Estimated by a model fitted to DFT

{"formula": "P63/mmc C(0001) on F-43m CuI(110)", "xc": "ML-predicted r2SCAN+rVV10", "remark": "this method failed a lab check: work of separation", "ideal work of separation [J/m²]": 0.24}
{"formula": "HoMg(110) [Pm-3m] covered by V(110) [Im-3m]", "xc": "ML-predicted r2SCAN+rVV10", "ideal work of separation [J/m²]": 2.94}